Estimated by a model fitted to DFT

Compound; Space group; System; Functional; Remark; Result
zinc-blende CdTe; F-43m; Mo on Cd's site next to Na on Cd's site; ML-HSE; -; E_bind for Mo_Cd• + Na_Cd′ → (Mo_Cd–Na_Cd)× (positive if bound) 0.33 eV
ordered Hf₀.₅Zr₀.₅O₂; Pc; Lu_Zr-Re_Zr, an ordered alloy; surrogate HSE; -; E_bind for n-type limit, EF = Ec (positive if bound) -0.43 eV
ZrO2; P21/c; Al migration by the vacancy mechanism, monoclinic, on Zr's site, paired with a vacancy of Zr, charge -5; ML-r²SCAN; -; migration barrier 2.21 eV
wurtzite GaN; P6₃mc; Mg_Ga-Cuᵢ; ML-HSE; -; E_bind for Mg_Ga′ + Cuᵢ• → (Mg_Ga–Cuᵢ)× (positive if bound) 0.88 eV
monoclinic HfO₂; -; As_Hf-Fᵢ; estimated HSE; -; E_bind for As_Hf• + Fᵢ• → (As_Hf–Fᵢ)•• (positive if bound) 0.08 eV
diamond cubic Si; Fd-3m; Pd on Si's site next to interstitial Ni; ML-estimated HSE; -; E_bind for Pd_Si× + Niᵢ× → (Pd_Si–Niᵢ)× (positive if bound) 0.5 eV
alpha-quartz SiO2; P3221; As on O's site next to Sr on Si's site; surrogate HSE; shallow levels aren't counted; charge-state transition level (2+/+) referenced to the VBM 1.55 eV
antiferrodistortive SrTiO₃; -; In_Sr-Li_Ti; ML-predicted HSE; -; E_bind for neutral defects (positive if bound) 3.29 eV
wurtzite AlN; -; P_Al-Kᵢ; surrogate HSE; -; E_bind for p-type limit, EF = Ev (positive if bound) -0.98 eV
β-Ga2O3; C2/m; P on O's site next to interstitial Li; ML-predicted HSE; -; E_bind for P_O••••• + Liᵢ• → (P_O–Liᵢ)•••••• (positive if bound) -1.44 eV
C-type Sc₂O₃; -; C_O-Li_Sc; ML-predicted HSE; shallow levels aren't counted; charge-state transition level (4+/2+) referenced to the VBM 2.48 eV
4H-SiC; -; vacancy-assisted diffusion of substitutional N on C sites, charge state +1; ML-r²SCAN; -; migration barrier 4.07 eV